ML-r2SCAN+rVV10 gives the interchange of one N atom and one O atom in monoclinic C4H8N2O3 in P21/c (charge: 0) a site-exchange energy for two neighboring atoms of 1.68 eV.
ML-r²SCAN gives the interchange of one Al atom and one Nb atom in tetragonal Ta3NbAl2VNi3 in P4/mmm (charge: 0) a site-exchange energy for two neighboring atoms of 0.23 eV.
ML-r²SCAN predicts that the interchange of one Mo atom and one Re atom in rhombohedral Mo2Re2N in R-3m (charge: 0) has a site-exchange energy for two neighboring atoms of 0.38 eV.
ML-r²SCAN gives the interchange of one Sr atom and one Ge atom in monoclinic SrGe2O5 in C2/c (charge: 0) a site-exchange energy for two neighboring atoms of 6.29 eV.
ML-r²SCAN gives the interchange of one Au atom and one Cd atom in orthorhombic Cd2AuN in Cmcm (charge: 0) a site-exchange energy for two neighboring atoms of 0.88 eV.
ML-r²SCAN predicts that the interchange of one Se atom and one Si atom in orthorhombic Sc4Si3Se in Cmcm (charge: 0) has a site-exchange energy for two neighboring atoms of 1.14 eV.
ML-r²SCAN gives the interchange of one O atom and one S atom in monoclinic RuO(SO4) in C2/c (charge: 0) a site-exchange energy for two neighboring atoms of 8.48 eV.
ML-r2SCAN+rVV10 predicts that Si and Zr on each other's sites in ZrSi2S6 in P21/c (charge: 0) has a site-exchange energy for two neighboring atoms of 2.11 eV.
ML-r²SCAN gives the interchange of one Ti atom and one Co atom in tetragonal Ti3Co2 in P4/mmm (charge: 0) a site-exchange energy for two neighboring atoms of 1.42 eV.
ML-r²SCAN gives the interchange of one Ga atom and one Co atom in orthorhombic BaSrGa9Co4Ge9 in Pmm2 (charge: 0) a site-exchange energy for two neighboring atoms of 1.44 eV.
ML-r2SCAN+U predicts that the interchange of one Sn atom and one Ta atom in orthorhombic Ba12Ta8Mn3SnO36 in Pmn21 (charge: 0) has a site-exchange energy for two neighboring atoms of 1.88 eV.
ML-r²SCAN gives the interchange of one Co atom and one Ga atom in cubic Ga2CoGe in F-43m (charge: 0) a site-exchange energy for two neighboring atoms of 1.06 eV.
ML-r²SCAN gives Ir and Ge on each other's sites in IrGe4 in I41/acd (charge: 0) a site-exchange energy for two neighboring atoms of 2.24 eV.
ML-r²SCAN gives the interchange of one Si atom and one Sr atom in rhombohedral Sr7ZrSi6O21 in R-3 (charge: 0) a site-exchange energy for two neighboring atoms of 5.11 eV.
ML-r²SCAN gives the interchange of one Ga atom and one Pd atom in monoclinic BaPd2Ga in P21/c (charge: 0) a site-exchange energy for two neighboring atoms of 1.06 eV.
ML-r²SCAN predicts that the interchange of one Nb atom and one C atom in orthorhombic Nb21SiSb7C8 in Cmcm (charge: 0) has a site-exchange energy for two neighboring atoms of 5.22 eV.
ML-r²SCAN gives the interchange of one Mg atom and one Ti atom in triclinic Mg7Ti2NbN9 in P1 (charge: 0) a site-exchange energy for two neighboring atoms of 0.16 eV.
ML-r²SCAN predicts that Al and Mg on each other's sites in Ti3MgAl2O in Fd-3m (charge: 0) has a site-exchange energy for two neighboring atoms of 0.43 eV.
ML-r²SCAN gives the interchange of one Ir atom and one V atom in cubic V4Ir2N in Fd-3m (charge: 0) a site-exchange energy for two neighboring atoms of 1.56 eV.
ML-r2SCAN+U gives Mn and Sb on each other's sites in Li2MnSb2O7 in P-1 (charge: 0) a site-exchange energy for two neighboring atoms of 0.97 eV.
ML-r2SCAN+rVV10 gives the interchange of one Zr atom and one Br atom in trigonal Zr3BrCl7 in P3m1 (charge: 0) a site-exchange energy for two neighboring atoms of 4.72 eV.
ML-r²SCAN gives N and Ti on each other's sites in CsHf2Ti3N5O3 in I4mm (charge: 0) a site-exchange energy for two neighboring atoms of 8.08 eV.
ML-r²SCAN predicts that the interchange of one Ir atom and one Sn atom in cubic Ir3Sn7 in Im-3m (charge: 0) has a site-exchange energy for two neighboring atoms of 3.49 eV.
ML-r²SCAN predicts that Ru and Hf on each other's sites in ScHfRu2 in P4/mmm (charge: 0) has a site-exchange energy for two neighboring atoms of 3.69 eV.